Estimated by a model fitted to DFT

Formula	Functional	Remark	Ideal work of separation (W$_{sep}$) [J/m²]
P6/mmm VB2(10-12) on Fm-3m KCl(100)	estimated r²SCAN+rVV10	this method failed a lab check: work of separation	0.69